Within ML-r2SCAN with HSE06's shift, non-crystalline tellurium boron phosphorus oxide (Te0.57B0.31P0.12O1.905) (remark: a learned potential made the glass; this method failed a lab check) is found to have a predicted Tauc-plot optical bandgap of 3.73 eV.
Within ML-r2SCAN with HSE06's shift, amorphous Zr46Hf36La18 oxynitride with 14% N (remark: a learned potential made the glass; this method failed a lab check) is found to have a predicted Tauc-plot optical bandgap of 3.92 eV.
Within ML-r2SCAN with HSE06's shift, non-crystalline Ti31.7Bi4.3O52.5N11.5 (remark: a learned potential made the glass; this method failed a lab check) is found to have a predicted Tauc-plot optical bandgap of 3.24 eV.
Within ML-r2SCAN with HSE06's shift, amorphous Ti80Nb17Bi3 oxide (remark: a learned potential made the glass; this method failed a lab check) is found to have a predicted Tauc-plot optical bandgap of 3.97 eV.
non-crystalline boron silicon zirconium oxide (B0.64Si0.2Zr0.16O1.68) was studied in ML-r2SCAN with HSE06's shift (remark: a learned potential made the glass; this method failed a lab check), where its predicted Tauc-plot optical bandgap equals 6.05 eV.
Within ML-r2SCAN with HSE06's shift, non-crystalline As-S-Te (24 at.% S and 20 at.% Te, balance As) (remark: a learned potential made the glass; this method failed a lab check) is found to have a predicted Tauc-plot optical bandgap of 1.00 eV.
non-crystalline silicon calcium aluminum oxide (Si0.57Ca0.27Al0.16O1.65) was studied in ML-r2SCAN with HSE06's shift (remark: a learned potential made the glass; this method failed a lab check), where its predicted Tauc-plot optical bandgap equals 6.58 eV.
Within ML-r2SCAN with HSE06's shift, non-crystalline La18Al16.8Zr5.2O54.6N5.4 (remark: a learned potential made the glass; this method failed a lab check) is found to have a predicted Tauc-plot optical bandgap of 4.41 eV.